ML estimates for possibly hypothetical materials:

monolayer PdSe2 on a Nb(100) electrode | ML-r2SCAN+rVV10 | unrelaxed W_sep: 6.16 J/m²
LiSbF6 (R-3), W on Sb's site | ML-HSE (remark: further charges may be stable) | (0/+1) defect level above the top of the valence band: 5.06 eV
Zn3TeS2 (Fdd2, #43) | ML-r2SCAN and r2SCAN+rVV10 | low-frequency dielectric constant: 9.5
Ni3MoSb4 (P-43m) | ML-r²SCAN | modulus of rigidity: 48.1 GPa
body-centered tetragonal In, Ga at infinite dilution | ML-r²SCAN | solution energy relative to the elemental solute: 0.41 eV
monolayer GaTe on a Cr(110) electrode | ML-r2SCAN+rVV10 | unrelaxed W_sep: 1.34 J/m²
Al, Ag at infinite dilution | ML-r²SCAN | solution energy relative to the elemental solute: 0.21 eV
KSmGeO4 (P31c, #159), (10-10) surface plane | ML-r²SCAN (remark: 4f levels left out) | ionization potential: 4.82 eV
Ba3CoIr2O9 (P63/mmc, #194), (0001) surface plane | ML-RPBE | ΔE_ads(OOH) at the RPBE level: 3.43 eV
Pd solute in Mo at 600 K | ML-r²SCAN | ΔG_seg at grain boundaries: -1.17 eV
amorphous Ga47Ge29Se24 | ML-r2SCAN with HSE06's shift (remark: a learned potential made the glass; this method failed a lab check) | predicted Tauc gap: 0.78 eV
amorphous Ti79Lu21 oxide | ML-r2SCAN with HSE06's shift (remark: a learned potential made the glass; this method failed a lab check) | predicted Tauc gap: 4.13 eV
interface of In0.875Ga0.125As with In0.125Al0.5625Ga0.3125As0.75P0.25 on a (001) InP substrate | ML-HSE06 + spin-orbit coupling (remark: this method failed a lab check) | CBO (In0.125Al0.5625Ga0.3125As0.75P0.25 relative to In0.875Ga0.125As): 0.86 eV
Zn2FePt3 (P3, #143) | ML-r²SCAN | compression modulus: 193 GPa
MoRu2Zn (P4/mmm, #123) | ML-r²SCAN | predicted E_gap: 0.00 eV
amorphous Mo–Te–Se (27 at.% Mo, 16 at.% Te and 57 at.% Se) | ML-r2SCAN+rVV10 (remark: a learned potential made the glass) | Young's modulus E: 31.7 GPa
Zn2MnS3 (Cc, #9), evaluated at temperature T = 300 K | ML-r²SCAN | isotopically pure κph: 20.3 W/(m K)
Ag2BeSnTe2Se2 (C2), Sb on Se's site | ML-r2SCAN+rVV10 with HSE06 band edges (remark: further charges may be stable) | (−1/0) defect level above the top of the valence band: 0.57 eV
Ba4In2Te2Se5 (P4/mbm, #127), F_{Te} | ML-r2SCAN+rVV10 with HSE06 band edges (remark: further charges may be stable) | (−1/0) defect level above the top of the valence band: 1.31 eV
crystalline Hf3TaC4 gate electrode on amorphous HfSiO4, with 2 O/nm² at the interface | ML-r²SCAN (remark: a learned potential made the glass; this method failed a lab check) | gate electrode EWF: 5.39 eV
AgZnPO4 (I-4, #82) | ML-HSE | electronic part of the relative permittivity (εel): 2.75
LiMgZnF6 (P42nm, #102) | ML-HSE | predicted E_gap: 0.08 eV
Cu2ScAlO4 (P63/mmc, #194) | ML-r²SCAN | modulus of rigidity: 60 GPa
amorphous Te61Se39 oxide | ML-r²SCAN (remark: a learned potential made the glass) | zero-frequency dielectric constant: 19.0